Estimated by a model fitted to DFT

ML-estimated r2SCAN+rVV10 run on P4/mmm MnAl(001) on Fm-3m NaH(100) (remark: this method failed a lab check: work of separation) finished: work of separation (WoS) = 0.93 J m-2
ML-estimated r2SCAN+rVV10 run on Ir4Si5(10-1) deposited on HfB2(0001) finished: work of separation (WoS) = 4.65 J m-2
ML-estimated r2SCAN+rVV10 run on TbZn(110) deposited on NbAs(101) finished: work of separation (WoS) = 2.73 J m-2
ML-estimated r2SCAN+rVV10 run on Al(001) on Na2O(111) (antifluorite structure) (remark: this method failed a lab check: a work of adhesion's change between two substrates) finished: interfacial cleavage energy = 0.43 J m-2
ML-estimated r2SCAN+rVV10 run on P4/mmm TiAl(101) on Pm-3m SrMg(110) finished: work of separation (WoS) = 1.83 J m-2
ML-estimated r2SCAN+rVV10 run on Ti3InN(100) deposited on PrOI(001) (remark: this method failed a lab check: work of separation) finished: work of separation (WoS) = 0.58 J m-2
ML-estimated r2SCAN+rVV10 run on CaNb2O6(010) deposited on RbAlF4(001) finished: work of separation (WoS) = 0.19 J m-2
ML-estimated r2SCAN+rVV10 run on K(100) deposited on Ir3Ge7(100) finished: work of separation (WoS) = 1.32 J m-2
ML-estimated r2SCAN+rVV10 run on Pt(100) deposited on WN(0001) finished: work of separation (WoS) = 6.28 J m-2
ML-estimated r2SCAN+rVV10 run on corundum-type In2O3(01−12)/Ag(111) interface (remark: this method failed a lab check: a work of adhesion's change between two substrates) finished: interfacial cleavage energy = 1.3 J m-2
ML-estimated r2SCAN+rVV10 run on Cs(100) deposited on Cu(100) finished: work of separation (WoS) = 1.03 J m-2
ML-estimated r2SCAN+rVV10 run on ZnF2(101) deposited on CaMgC2O6(10-11) finished: work of separation (WoS) = 0.8 J m-2
ML-estimated r2SCAN+rVV10 run on AgScO2(0001) deposited on PtF4(010) finished: work of separation (WoS) = 1.29 J m-2
ML-estimated r2SCAN+rVV10 run on ZrRh3(110) deposited on CrB4(100) finished: work of separation (WoS) = 5.3 J m-2
ML-estimated r2SCAN+rVV10 run on Fm-3m TiN(100) on Pnnm OsP2(001) (remark: this method failed a lab check: work of separation) finished: work of separation (WoS) = 1.94 J m-2
ML-estimated r2SCAN+rVV10 run on Cmcm CaAg(010) on P212121 Ag2SiO3(011) (remark: this method failed a lab check: work of separation) finished: work of separation (WoS) = 2.48 J m-2
ML-estimated r2SCAN+rVV10 run on Ti2InN(0001) deposited on wurtzite CuI(10-10) (remark: this method failed a lab check: work of separation) finished: work of separation (WoS) = 2.15 J m-2
ML-estimated r2SCAN+rVV10 run on TiSi(210) deposited on ZrRu(100) finished: work of separation (WoS) = 4.05 J m-2
ML-estimated r2SCAN+rVV10 run on Au(111) deposited on Cu3PSe4(010) (remark: this method failed a lab check: work of separation) finished: work of separation (WoS) = 0.86 J m-2
ML-estimated r2SCAN+rVV10 run on Y(0001) on OsO2(110) (rutile structure) (remark: this method has passed no lab check, and failed one on pairs that react) finished: interfacial cleavage energy = 5.15 J m-2
ML-estimated r2SCAN+rVV10 run on NiSi2(110)/Re(0001) interface (remark: this method has passed no lab check, and failed one on pairs that react) finished: interfacial cleavage energy = 4.15 J m-2
ML-estimated r2SCAN+rVV10 run on Zr5Ge3(0001) deposited on AlP(111)B (remark: this method failed a lab check: work of separation) finished: work of separation (WoS) = 2.88 J m-2
ML-estimated r2SCAN+rVV10 run on Ti2N(110) deposited on InP(110) (remark: this method failed a lab check: work of separation) finished: work of separation (WoS) = 3.12 J m-2
ML-estimated r2SCAN+rVV10 run on Fm-3m VN(100) on Pa-3 PtP2(100) (remark: this method failed a lab check: work of separation) finished: work of separation (WoS) = 2.03 J m-2
ML-estimated r2SCAN+rVV10 run on Fm-3m Al(100) on Fm-3m YSe(100) finished: work of separation (WoS) = 1.64 J m-2
ML-estimated r2SCAN+rVV10 run on Pm-3m MgPd(111) on Pm-3m ZrIr3(100) finished: work of separation (WoS) = 3.78 J m-2
ML-estimated r2SCAN+rVV10 run on Tm(10-11) deposited on NbGe2(10-10) finished: work of separation (WoS) = 3.25 J m-2
ML-estimated r2SCAN+rVV10 run on P4/mbm Hf3Si2(110) on P63/mmc Tb(0001) finished: work of separation (WoS) = 3.36 J m-2
ML-estimated r2SCAN+rVV10 run on CuAu(001) deposited on Cr3C2(100) finished: work of separation (WoS) = 4.05 J m-2
ML-estimated r2SCAN+rVV10 run on CrSb(10-10) deposited on Nb21S8(100) finished: work of separation (WoS) = 2.26 J m-2
ML-estimated r2SCAN+rVV10 run on Nb2GaC(0001) deposited on AgBr(111) (remark: this method failed a lab check: work of separation) finished: work of separation (WoS) = 2.24 J m-2
ML-estimated r2SCAN+rVV10 run on CuBr(110) deposited on CdF2(110) finished: work of separation (WoS) = 0.59 J m-2